Estimates from a network trained on simulations for known or invented materials (not simulated directly):

When rhombohedral RbErTe₂ (space group R3̄m, No. 166) (absolute temperature 300 K) is calculated with ML-r²SCAN+rVV10, the percentage contribution of tunneling to thermal conductivity is 2.6.